Estimated by a model fitted to DFT

Task: estimate the ML-hybrid DFT (HSE06) result for Hf-site W complexed with the Ni interstitial in HfO$_{2}$ (No. 29) (remark: shallow levels aren't counted).
Answer: transition level above valence band (-3/-4) 5.35 eV

Q: What does surrogate hybrid DFT (HSE06) give for C-site B complexed with C-site P in beta-SiC (remark: shallow levels aren't counted)?
A: The transition level above valence band (+1/0) is 0.43 eV.

Task: estimate the ML-hybrid DFT (HSE06) result for the Be interstitial complexed with the Ni interstitial in AlN (remark: shallow levels aren't counted).
Answer: transition level above valence band (+3/+2) 1.14 eV